Surrogate-model predictions for materials that may not exist:

When a neutral O vacancy in Si3Sb4O12 [Fddd] (O-rich) is calculated with ML-r2SCAN meta-GGA, the E_f is 4.25 eV.
We ran ML-r²SCAN+rVV10 on Va_{Te} (q = 0) in TlGe3SbTe5 [No. 160] (Te-rich) and found that its E_f is 1.64 eV.
We ran ML-r²SCAN+rVV10 on Va_{Se} (q = 0) in SnCd2Se3 [No. 44] (Se-rich) and found that its E_f is 2.39 eV.
We ran ML-r²SCAN+rVV10 on Va_{Te} (q = 0) in Ca4GeTe2 [No. 122] (Te-rich) and found that its E_f is 4.47 eV.